Learned estimates of DFT results for possibly hypothetical materials (not simulated directly):

Formula, Symmetry, Functional, Electron effective mass [m0]
tetragonal Sc9In6Cu3N16, "I4/mmm, tetragonal", ML-r2SCAN, 0.42
Cs2MgBr3Cl, Immm, ML-r²SCAN+rVV10, 0.38
monoclinic LuAsO3, "P21/c, monoclinic", ML-r²SCAN+rVV10, 1.26
orthorhombic Cu3Sn3Te2AsS12, "Ima2, orthorhombic", ML-r2SCAN, 0.64
tetragonal YSc(PO4)2, "I-4m2, tetragonal", ML-r2SCAN, 5.2
triclinic C2H5NaN3O3PS2, "P-1, triclinic", ML-r²SCAN+rVV10, 5.1
monoclinic Li4HfCoBi3S10, "Pm, monoclinic", ML-r2SCAN, 2.08
tetragonal ordered CuIn0.5Ga0.5S2, "I-4, tetragonal", ML-r2SCAN, 0.153
orthorhombic Pb8O3(B2O5)(BO3)2, "Aea2, orthorhombic", ML-r2SCAN, 0.80
tetragonal Cs2PdBrCl5, "I4mm, tetragonal", ML-r²SCAN+rVV10, 0.77
triclinic CuPt2SnO7, "P-1, triclinic", ML-r²SCAN+U, 4.6
orthorhombic CsTaSe3, "Pnma, orthorhombic", ML-r²SCAN+rVV10, 1.07
monoclinic GdLu2H3O3, "Cm, monoclinic", ML-r2SCAN, 2.22
monoclinic Ca6EuMg2Mn4Pb3O16, "C2/c, monoclinic", ML-r2SCAN, 0.70
monoclinic Zn4Ti2O9, "Cc, monoclinic", ML-r²SCAN+U, 3.1
orthorhombic SrPb6Cu2S8, "C222, orthorhombic", ML-r2SCAN, 0.29
rhombohedral NaDyO2, "R-3m, rhombohedral", ML-r²SCAN+rVV10, 0.60
orthorhombic Ba2ScPO6, "Pnma, orthorhombic", ML-r2SCAN, 1.52
orthorhombic KNiAlH6, "Imma, orthorhombic", ML-r2SCAN, 0.53
tetragonal I2ZnSe, "I-42d, tetragonal", "ML-r²SCAN+rVV10, without spin-orbit coupling, over all directions", 0.95
tetragonal Cs2ReBr2Cl4, "I4/mmm, tetragonal", ML-r²SCAN+rVV10, 5.1
triclinic Sr2CoAlO6, "P-1, triclinic", ML-r²SCAN+U, 1.99
triclinic PbGeS2, "P-1, triclinic", ML-r²SCAN+rVV10, 0.34
orthorhombic CaBeTe2, "Pna21, orthorhombic", "ML-r²SCAN+rVV10, without spin-orbit coupling, over all directions", 0.86